{"compound": "orthorhombic InO3Sb", "space_group": "Pna2_1, no. 33", "system": "substitutional tin on the indium site, in the growth that favours it most", "method": "ML-r²SCAN with HSE06 band edges", "remark": "further charges may be stable", "energy of formation for net charge +1 with the electron chemical potential at the VBM [eV]": -1.20}
{"compound": "BeSnAs2", "space_group": "I-42d", "system": "Al on Be's site, in the growth that favours it most", "method": "ML-r²SCAN with HSE06 band edges", "remark": "further charges may be stable", "energy of formation for net charge +1 with the electron chemical potential at the VBM [eV]": -0.26}
{"compound": "tetragonal AgGaSe4Zn2", "space_group": "I-42m, no. 121", "system": "substitutional strontium on the silver site, in the growth that favours it most", "method": "ML-r²SCAN with HSE06 band edges", "remark": "further charges may be stable", "energy of formation for net charge +1 with the electron chemical potential at the VBM [eV]": 0.71}
{"compound": "tetragonal AlCu2InS4", "space_group": "I-42m, no. 121", "system": "substitutional palladium on the copper site, in the growth that favours it most", "method": "ML-r²SCAN with HSE06 band edges", "remark": "further charges may be stable", "energy of formation for net charge +1 with the electron chemical potential at the VBM [eV]": 0.45}
{"compound": "BiAsO4", "space_group": "P21/c", "system": "C on O's site, in the growth that favours it most", "method": "ML-r²SCAN with HSE06 band edges", "remark": "further charges may be stable", "energy of formation for net charge +1 with the electron chemical potential at the VBM [eV]": 3.02}
{"compound": "orthorhombic CdCu2GeSe2Te2", "space_group": "Fmm2, no. 42", "system": "substitutional fluorine on the selenium site, in the growth that favours it most", "method": "ML-r²SCAN+rVV10 with HSE06 band edges", "remark": "further charges may be stable", "energy of formation for net charge +1 with the electron chemical potential at the VBM [eV]": 1.22}
{"compound": "SnS2", "space_group": "P-3m1", "system": "Bi on Sn's site, in the growth that favours it most", "method": "ML-r²SCAN+rVV10 with HSE06 band edges", "remark": "further charges may be stable", "energy of formation for net charge +1 with the electron chemical potential at the VBM [eV]": 0.05}
{"compound": "Cu3Sc2AlSe6", "space_group": "P4mm", "system": "Mg on Cu's site, in the growth that favours it most", "method": "ML-r²SCAN with HSE06 band edges", "remark": "further charges may be stable", "energy of formation for net charge +1 with the electron chemical potential at the VBM [eV]": 0.20}
{"compound": "La4Ti2O7Se3", "space_group": "I41/amd", "system": "F on O's site, in the growth that favours it most", "method": "ML-r²SCAN with HSE06 band edges", "remark": "further charges may be stable", "energy of formation for net charge +1 with the electron chemical potential at the VBM [eV]": -1.08}
{"compound": "monoclinic As3PSn2Zn2", "space_group": "C2, no. 5", "system": "tin vacancy, in the growth that favours it most", "method": "ML-r²SCAN with HSE06 band edges", "remark": "further charges may be stable", "energy of formation for net charge +1 with the electron chemical potential at the VBM [eV]": 1.89}
{"compound": "tetragonal As4HgMgSn2", "space_group": "I-4, no. 82", "system": "substitutional oxygen on the arsenic site, in the growth that favours it most", "method": "ML-r²SCAN+rVV10 with HSE06 band edges", "remark": "further charges may be stable", "energy of formation for net charge +1 with the electron chemical potential at the VBM [eV]": 2.70}
{"compound": "tetragonal As2CaSi", "space_group": "I-42d, no. 122", "system": "interstitial silicon, in the growth that favours it most", "method": "ML-r²SCAN with HSE06 band edges", "remark": "further charges may be stable", "energy of formation for net charge +1 with the electron chemical potential at the VBM [eV]": 2.28}
{"compound": "gamma-Ba4O9Ta2", "space_group": "P6_3/m, no. 176", "system": "substitutional molybdenum on the tantalum site, in the growth that favours it most", "method": "ML-r²SCAN with HSE06 band edges", "remark": "further charges may be stable", "energy of formation for net charge +1 with the electron chemical potential at the VBM [eV]": -3.18}
{"compound": "triclinic Nb4O13W", "space_group": "P1, no. 1", "system": "substitutional antimony on the tungsten site, in the growth that favours it most", "method": "ML-r²SCAN with HSE06 band edges", "remark": "further charges may be stable", "energy of formation for net charge +1 with the electron chemical potential at the VBM [eV]": 1.01}
{"compound": "InGa7N8", "space_group": "Cm", "system": "interstitial H, in the growth that favours it most", "method": "ML-r²SCAN with HSE06 band edges", "remark": "further charges may be stable", "energy of formation for net charge +1 with the electron chemical potential at the VBM [eV]": -0.10}
{"compound": "monoclinic AsO4Sb", "space_group": "P2_1/m, no. 11", "system": "substitutional boron on the antimony site, in the growth that favours it most", "method": "ML-r²SCAN+rVV10 with HSE06 band edges", "remark": "further charges may be stable", "energy of formation for net charge +1 with the electron chemical potential at the VBM [eV]": 1.29}
{"compound": "cubic ordered InSb0.25As0.75", "space_group": "P-43m, no. 215", "system": "substitutional tin on the indium site, in the growth that favours it most", "method": "ML-r²SCAN+rVV10 with HSE06 band edges", "remark": "further charges may be stable", "energy of formation for net charge +1 with the electron chemical potential at the VBM [eV]": -0.28}
{"compound": "rhombohedral tungsten(IV) selenide", "space_group": "R3m, no. 160", "system": "hydrogen in an interstitial position, in the growth that favours it most", "method": "ML-r²SCAN+rVV10 with HSE06 band edges", "remark": "further charges may be stable", "energy of formation for net charge +1 with the electron chemical potential at the VBM [eV]": 0.95}
{"compound": "Li8TaNb7O24", "space_group": "R3", "system": "interstitial H, in the growth that favours it most", "method": "ML-r²SCAN with HSE06 band edges", "remark": "further charges may be stable", "energy of formation for net charge +1 with the electron chemical potential at the VBM [eV]": -2.64}
{"compound": "perovskite bismuth indate", "space_group": "Pna2_1, no. 33", "system": "substitutional fluorine on the oxygen site, in the growth that favours it most", "method": "ML-r²SCAN with HSE06 band edges", "remark": "further charges may be stable", "energy of formation for net charge +1 with the electron chemical potential at the VBM [eV]": -1.81}
{"compound": "SrAl(BO3)F2", "space_group": "P-62c", "system": "O on F's site, in the growth that favours it most", "method": "ML-r²SCAN with HSE06 band edges", "remark": "further charges may be stable", "energy of formation for net charge +1 with the electron chemical potential at the VBM [eV]": 0.13}
{"compound": "monoclinic zinc metavanadate", "space_group": "C2/m, no. 12", "system": "substitutional nitrogen on the oxygen site, in the growth that favours it most", "method": "ML-r²SCAN with HSE06 band edges", "remark": "further charges may be stable", "energy of formation for net charge +1 with the electron chemical potential at the VBM [eV]": 2.62}
{"compound": "monoclinic AlCu2GaS2Se2", "space_group": "C2, no. 5", "system": "substitutional fluorine on the sulfur site, in the growth that favours it most", "method": "ML-r²SCAN with HSE06 band edges", "remark": "further charges may be stable", "energy of formation for net charge +1 with the electron chemical potential at the VBM [eV]": 0.99}
{"compound": "orthorhombic CaCo2O4", "space_group": "Pnma, no. 62", "system": "substitutional chlorine on the oxygen site, in the growth that favours it most", "method": "ML-r²SCAN with HSE06 band edges", "remark": "further charges may be stable", "energy of formation for net charge +1 with the electron chemical potential at the VBM [eV]": 1.29}
{"compound": "monoclinic tritin tetraoxide", "space_group": "P2_1/c, no. 14", "system": "substitutional fluorine on the oxygen site, in the growth that favours it most", "method": "ML-r²SCAN+rVV10 with HSE06 band edges", "remark": "further charges may be stable", "energy of formation for net charge +1 with the electron chemical potential at the VBM [eV]": -0.88}
{"compound": "orthorhombic monocalcium gallate", "space_group": "Imma, no. 74", "system": "substitutional nitrogen on the oxygen site, in the growth that favours it most", "method": "ML-r²SCAN with HSE06 band edges", "remark": "further charges may be stable", "energy of formation for net charge +1 with the electron chemical potential at the VBM [eV]": 1.19}
{"compound": "Mg6Se5S", "space_group": "C2/m", "system": "F on Se's site, in the growth that favours it most", "method": "ML-r²SCAN with HSE06 band edges", "remark": "further charges may be stable", "energy of formation for net charge +1 with the electron chemical potential at the VBM [eV]": -1.03}
{"compound": "cubic strontium monoselenide", "space_group": "Fm-3m, no. 225", "system": "strontium vacancy, in the growth that favours it most", "method": "ML-r²SCAN+rVV10 with HSE06 band edges", "remark": "further charges may be stable", "energy of formation for net charge +1 with the electron chemical potential at the VBM [eV]": 2.91}
{"compound": "orthorhombic Ba3F10Hf", "space_group": "Cmcm, no. 63", "system": "substitutional niobium on the hafnium site, in the growth that favours it most", "method": "ML-r²SCAN with HSE06 band edges", "remark": "further charges may be stable", "energy of formation for net charge +1 with the electron chemical potential at the VBM [eV]": -4.31}
{"compound": "monoclinic AlB2LiO5", "space_group": "C2/c, no. 15", "system": "boron vacancy, in the growth that favours it most", "method": "ML-r²SCAN with HSE06 band edges", "remark": "further charges may be stable", "energy of formation for net charge +1 with the electron chemical potential at the VBM [eV]": 3.05}
{"compound": "BaAgScS3", "space_group": "Pnma", "system": "Gd on Ag's site, in the growth that favours it most", "method": "ML-r²SCAN with HSE06 band edges", "remark": "further charges may be stable", "energy of formation for net charge +1 with the electron chemical potential at the VBM [eV]": 2.30}
{"compound": "BaCO3", "space_group": "Pmmn", "system": "interstitial H, in the growth that favours it most", "method": "ML-r²SCAN with HSE06 band edges", "remark": "further charges may be stable", "energy of formation for net charge +1 with the electron chemical potential at the VBM [eV]": -1.41}